* ZnCaS₂ [P3m1, trigonal]: ML-r²SCAN+rVV10 estimated band gap 2.65 eV
* ZrPd₄In₃ [P4/mmm, tetragonal]: ML-r²SCAN estimated band gap 0.00 eV